| Formula | Symmetry | Case | Method | Remark | Ionization energy of the deepest defect level, measured from the nearer band edge [eV] |
|---|---|---|---|---|---|
| ZnBe2Se3 (zinc beryllium selenide) | Cc, No. 9 | Ho substituting for Zn | ML-r²SCAN, against HSE06's band edges | 4f levels left out | 0.7 |
| lithium metatantalate (LiTaO3) | R3c, No. 161 | Hf substituting for Ta | ML-r²SCAN, against HSE06's band edges | - | 1.0 |
| boron nitride (BN) | P63/mmc, No. 194 | Pd substituting for B | ML-r²SCAN+rVV10, against HSE06's band edges | - | 2.2 |
| Lu2Y2C3 | I-4 | interstitial Br | ML-r²SCAN+rVV10, against HSE06's band edges | - | 0.33 |
| ordered CuAlTe1.5S0.5 | C2, No. 5 | Ni substituting for Cu | ML-r²SCAN+rVV10, against HSE06's band edges | - | 0.7 |
| ScSb3Te6 | R-3m, No. 166 | Sn substituting for Sb | ML-r²SCAN+rVV10, against HSE06's band edges | - | 0.21 |
| Li2Ca2MgSn2Te6 | R3m | interstitial H | ML-r²SCAN, against HSE06's band edges | - | 0.30 |
| ordered Ba0.5Sr0.5O | R-3m, No. 166 | native O interstitial | ML-r²SCAN, against HSE06's band edges | - | 1.5 |
| MgAl2GeN4 | I-42m, No. 121 | H interstitial defect | ML-r²SCAN, against HSE06's band edges | - | 1.2 |
| molybdenum(IV) selenide (MoSe2) | P63/mmc, No. 194 | N substituting for Se | ML-r²SCAN+rVV10, against HSE06's band edges | - | 0.28 |
| TlAl3P4 | P-43m | U on Al's site | ML-r²SCAN, against HSE06's band edges | - | 0.7 |
| AlSbSi2As8Te6 | R3, No. 146 | H interstitial defect | ML-r²SCAN+rVV10, against HSE06's band edges | - | 0.6 |